Q: What does ML-r2SCAN+rVV10 with HSE06 band edges give for Ir(001) on Al₂SiO₅(001)?
A: The electron barrier is 4.08 eV.

Q: What does ML-r2SCAN+rVV10 with HSE06 band edges give for Bi(0001) on NaTaO₃(010)?
A: The electron barrier is 1.12 eV.

Task: estimate the ML-r2SCAN+rVV10 with HSE06 band edges result for K(110) on Ti-terminated CaTiO₃(010).
Answer: electron barrier -0.10 eV

Q: What does ML-r2SCAN+rVV10 with HSE06 band edges give for Ti(0001) on MgWO₄(010)?
A: The electron barrier is 0.58 eV.

Q: What does ML-r2SCAN+rVV10 with HSE06 band edges give for CuPd(110) on La-ended La2SiO5(010) (X1 oxyorthosilicate structure)?
A: The electron barrier is 2.89 eV.

Task: estimate the ML-r2SCAN+rVV10 with HSE06 band edges result for Ru(0001) on TeO₂(100).
Answer: electron barrier 2.05 eV

Task: estimate the ML-r2SCAN+rVV10 with HSE06 band edges result for Ru(0001) on Ca-terminated CaZrO₃(010).
Answer: electron barrier 2.07 eV

Task: estimate the ML-r2SCAN+rVV10 with HSE06 band edges result for Rh(001) on NaCl(001) (rock salt structure).
Answer: electron barrier 2.67 eV

Q: What does ML-r2SCAN+rVV10 with HSE06 band edges give for Tl(0001) on LiTaO3(10−10) (lithium niobate structure)?
A: The electron barrier is 1.06 eV.

Q: What does ML-r2SCAN+rVV10 with HSE06 band edges give for Au(111) on LiNbO₃(112̄0)?
A: The electron barrier is 1.26 eV.

Task: estimate the ML-r2SCAN+rVV10 with HSE06 band edges result for V(110) on HfSiO₄(101).
Answer: electron barrier 2.61 eV

Task: estimate the ML-r2SCAN+rVV10 with HSE06 band edges result for La(001) on Al2O3(11−20) (corundum structure).
Answer: electron barrier 2.50 eV